Estimates for ideal, clean interfaces

Nb (100) [Im-3m]/Rb2P3 (001) [Fmmm] interface by surrogate r2SCAN+rVV10 (remark: this method failed a lab check: work of separation) → work of separation W_sep 0.44 J/m2
TiRe (100) [Pm-3m]/SrNbO3 (010) [Pnma] interface by surrogate r2SCAN+rVV10 → work of separation W_sep 3.11 J/m2
P-6m2 TaN(10-10) on I41md TaP(103) by surrogate r2SCAN+rVV10 → work of separation W_sep 1.04 J/m2
MgAu (111) [Pm-3m]/KPrTe2 (0001) [R-3m] interface by surrogate r2SCAN+rVV10 (remark: this method failed a lab check: work of separation) → work of separation W_sep 0.55 J/m2
Pb (111)/zinc blende-type BN (110) by surrogate r2SCAN+rVV10 (remark: this method failed its lab check) → work of separation W_sep 0.61 J/m2
I4/mmm In(110) on R-3m Y2C(10-14) by surrogate r2SCAN+rVV10 → work of separation W_sep 1.81 J/m2
Pm-3m HoMg(100) on Pm-3m YbHg(100) by surrogate r2SCAN+rVV10 → work of separation W_sep 2.73 J/m2
La (111)/CoSi2 (110) by surrogate r2SCAN+rVV10 (remark: this method has passed no lab check, and failed one on pairs that react) → work of separation W_sep 3.12 J/m2
Fd-3m LaPt2(111) on Pnna SnWO4(010) by surrogate r2SCAN+rVV10 (remark: this method failed a lab check: work of separation) → work of separation W_sep 3.15 J/m2
BP (110) [F-43m]/PdS (100) [P42/m] interface by surrogate r2SCAN+rVV10 → work of separation W_sep 1.14 J/m2
Cs (110) [Im-3m]/SrCN2 (11-20) [R-3m] interface by surrogate r2SCAN+rVV10 (remark: this method failed a lab check: work of separation) → work of separation W_sep 0.46 J/m2
Pnma ZrGe(110) on Pm-3m CuAu3(100) by surrogate r2SCAN+rVV10 → work of separation W_sep 2.64 J/m2
P63/mmc AlTi4N3(0001) on I4/mcm Hf2Si(211) by surrogate r2SCAN+rVV10 → work of separation W_sep 4.29 J/m2
Fm-3m Cu(111) on I41/a BaAu2O4(112) by surrogate r2SCAN+rVV10 (remark: this method failed a lab check: work of separation) → work of separation W_sep 2.79 J/m2
TaMoN (001) [P4/nmm]/KSmS2 (10-11) [R-3m] interface by surrogate r2SCAN+rVV10 (remark: this method failed a lab check: work of separation) → work of separation W_sep 0.58 J/m2
CuAlSe2 (110) [I-42d]/CdTe (100) [F-43m] interface by surrogate r2SCAN+rVV10 → work of separation W_sep 0.29 J/m2
C2/m CuAl(001) on Pnma Ni2Si(001) by surrogate r2SCAN+rVV10 → work of separation W_sep 3.29 J/m2
Ni3Si (100) [Pm-3m]/ScRh3 (100) [Pm-3m] interface by surrogate r2SCAN+rVV10 → work of separation W_sep 4.85 J/m2
TmMg (100) [Pm-3m]/Al2O3 (11-23) [R-3c] interface by surrogate r2SCAN+rVV10 (remark: this method failed a lab check: work of separation) → work of separation W_sep 2.47 J/m2
PdHg (101) [P4/mmm]/TaN (100) [Fm-3m] interface by surrogate r2SCAN+rVV10 → work of separation W_sep 1.96 J/m2
I4/mcm Nb5Ge3(110) on I4/m Nb5Se4(110) by surrogate r2SCAN+rVV10 → work of separation W_sep 2.23 J/m2
CuMnAs (001) [P4/nmm]/Ba3As2O8 (01-12) [R-3m] interface by surrogate r2SCAN+rVV10 (remark: this method failed a lab check: work of separation) → work of separation W_sep 0.82 J/m2
V2GaC (0001) [P63/mmc]/PrB6 (111) [Pm-3m] interface by surrogate r2SCAN+rVV10 → work of separation W_sep 4.02 J/m2
Pd (110) [Fm-3m]/Ti5Al2C3 (0001) [R-3m] interface by surrogate r2SCAN+rVV10 → work of separation W_sep 5.29 J/m2
FeNi3 (100) [Pm-3m]/C (0001) [P63/mmc] interface by surrogate r2SCAN+rVV10 → work of separation W_sep 0.94 J/m2
HfW2 (110) [Fd-3m]/HfB12 (100) [Fm-3m] interface by surrogate r2SCAN+rVV10 → work of separation W_sep 5.82 J/m2
NbRu (101) [P4/mmm]/MgPd (110) [Pm-3m] interface by surrogate r2SCAN+rVV10 → work of separation W_sep 3.58 J/m2
Ir3Ge7 (100) [Im-3m]/Ti3AlC (110) [Pm-3m] interface by surrogate r2SCAN+rVV10 → work of separation W_sep 4.34 J/m2
HoHg (100) [Pm-3m]/Cu2ZnSiTe4 (001) [I-42m] interface by surrogate r2SCAN+rVV10 (remark: this method failed a lab check: work of separation) → work of separation W_sep 2.43 J/m2
Y(0001) on RuB2(110) (ruthenium diboride structure) by surrogate r2SCAN+rVV10 (remark: this method has passed no lab check, and failed one on pairs that react) → work of separation W_sep 3.77 J/m2
LiTl (100) [Pm-3m]/Nb3Te (100) [Pm-3n] interface by surrogate r2SCAN+rVV10 → work of separation W_sep 2.1 J/m2
Ta3B2 (100) [P4/mbm]/Au (110) [Fm-3m] interface by surrogate r2SCAN+rVV10 → work of separation W_sep 3.86 J/m2